Neural-network predictions for possibly hypothetical materials:

| Formula | Space group | Theory | Energy width ΔE of the hyperbolic window [eV] |
|---|---|---|---|
| SrZn6Si2Pt26W2 | Cmmm | ML-r2SCAN | 0.000 |
| Ca3Mg9Pt2 | Immm | ML-r2SCAN | 0.000 |
| YbAlP6 | Cmcm | ML-r2SCAN | 0.004 |
| Sr2IrSc | Pnma | ML-r2SCAN | 0.000 |
| Ni3AlB | Pmma | ML-r2SCAN | 0.000 |
| Ba3Ir2Si2 | Immm | ML-r2SCAN | 0.004 |
| RhCu5Pd2 | I4/mmm | ML-r2SCAN | 0.000 |
| VAuIn5 | P4/mmm | ML-r2SCAN | 0.000 |